Machine-learning estimates, not calculations

Formula	Method	Remark	Work of separation W$_{sep}$ [J/m^2]
Fm-3m NdS(100) on F-43m BeSe(100)	estimated r2SCAN+rVV10	this method failed a lab check: work of separation	1
ScPt$_{3}$(111) on top of BiNbO$_{4}$(010)	estimated r2SCAN+rVV10	this method failed a lab check: work of separation	1.56